Approximate values from a learned model (not first-principles results).

Calculations on tetragonal Pd3Ag4Bi (No. 139) with ML-r²SCAN yield a bulk modulus K of 118 GPa. Calculations on Nb on Ti's site in TiMgO3 (P21/m) with ML-HSE06 (remark: further charges may be stable) yield a (0/-1) CTL above the VBM of 5.22 eV. With ML-r2SCAN+rVV10, we obtain for 2L-In2Se5 (remark: this method failed a lab check) an interfacial work of separation of 0.317 J/m^2. With ML-r²SCAN, we obtain for Mg12In2Bi4Pd3 (P-62m) an ωp of 3.58 eV. Calculations on amorphous (ZnO)0.44(GeO2)0.308(In2O3)0.099(WO3)0.154 with ML-r2SCAN+rVV10 (remark: a learned potential made the glass) yield a Young's modulus of 76 GPa. With ML-GGA-PBEsol, we obtain for tetragonal La6Ti12Al2Ga (No. 134) a bulk modulus K of 66 GPa. With ML-r²SCAN, we obtain for the (110) surface of Ti2CTe (P4/mmm) an E_ads(Cl) from r2SCAN of -1.91 eV. With ML-HSE06 + spin-orbit coupling, we obtain for the Al0.3125Ga0.6875As–Al0.5Ga0.5As heterointerface (substrate: GaAs(001)) (remark: this method failed a lab check) an electron barrier from Al0.3125Ga0.6875As into Al0.5Ga0.5As of 0.12 eV. Calculations on a film of crystalline Hf3WC4 on amorphous Al2O3 with ML-r²SCAN (remark: a learned potential made the glass) yield an unrelaxed interfacial separation energy per unit area of 1.46 J/m^2. With ML-r²SCAN, we obtain for orthorhombic Ca3Pt4As4 (No. 71) a heat of formation of -0.96 eV/atom. Calculations on C2/m Ga2O3(100) with a Fm-3m Xe(100) overlayer with ML-r2SCAN+rVV10 (remark: this method failed a lab check) yield a separation work of 0.17 J/m^2. Calculations on monoclinic NiReTe4 (No. 14) with ML-r²SCAN yield a heat of formation of -0.05 eV/atom.